# Approximate values from a learned model for known or invented materials (not simulated directly)

When MgCdTe2 (P-4m2) is calculated with ML-r2SCAN, the shear modulus is 13.6 GPa.

When Y2RuOs3Si4 (C222) is calculated with ML-r2SCAN, the shear modulus is 88 GPa.

We ran ML-r2SCAN on Lu6Co19Cr4 (F-43m) and found that its shear modulus is 50 GPa.

We ran ML-r2SCAN on Ca3Au4Sn2 (C2/c) and found that its shear modulus is 22.7 GPa.

We ran ML-r2SCAN on Hf6PtGa (Pm-3) and found that its shear modulus is 53 GPa.

We ran ML-r2SCAN on Cr7Ge (R-3m) and found that its shear modulus is 105 GPa.

We ran ML-r2SCAN+rVV10 on HfZr2NbBi2 (P-4m2) and found that its shear modulus is 31.3 GPa.

We ran ML-r2SCAN on Be2Nb2V2Pd9 (Cm) and found that its shear modulus is 73 GPa.

We ran ML-r2SCAN+rVV10 on BaY4Si3O13 (P63) and found that its shear modulus is 65 GPa.

When C9H7NOS2 (P21/c) is calculated with ML-r2SCAN+rVV10, the shear modulus is 5.6 GPa.

We ran ML-r2SCAN on HfTa2Ga2 (P4/mbm) and found that its shear modulus is 113 GPa.

We ran ML-r2SCAN on La2N3H3 (P-1) and found that its shear modulus is 29.5 GPa.